Properties predicted by machine learning for materials that may not exist (not calculations)

RbF (Fm-3m) was studied in ML-r2SCAN, quasi-harmonic to first order, where its mean linear thermal expansion at 300 K by r2SCAN equals 30 10⁻⁶/K.